# A fitted model's guesses for known or invented materials (not first-principles results)

| formula | symmetry | system | method | remark | result |
|---|---|---|---|---|---|
| In6Ag2AsP3S4 | P21/c | - | ML-TASK | - | estimated band gap 1.3 eV |
| YScCo2Sb2 | Pm | - | ML-hybrid DFT (HSE06) | - | estimated band gap 0.6 eV |
| AlAs/In0.4375Al0.4375Ga0.125As interface grown on GaAs(001) | - | - | ML-HSE06 + SOC | this method failed a lab check | electron barrier from the first layer into the second -0.1 eV |
| In0.3125Al0.5Ga0.1875As0.1875P0.8125/GaAs on Zn0.8125Mg0.1875Se(110) | - | - | ML-HSE06 + SOC | this method failed a lab check | electron barrier from the first layer into the second -0.3 eV |
| ordered W0.5Mo0.5SeS | #186 | (21-31) surface plane | ML-r²SCAN+rVV10 | - | ionization potential 5.2 eV |
| In0.5Al0.5As/In0.6875Al0.125Ga0.1875As0.1875P0.8125 on InP(001) | - | - | ML-HSE06 + SOC | this method failed a lab check | electron barrier from the first layer into the second -0.1 eV |
| trigonal PtSe2(0001)/cubic CsBr(110) Schottky contact | - | - | ML-r²SCAN+rVV10 with HSE06 band edges | this method failed a lab check | electron barrier 4.0 eV |
| a-S93Se4Sb3 | - | - | ML-r²SCAN+D3 | a learned potential made the glass | formation energy 0.0 eV/atom |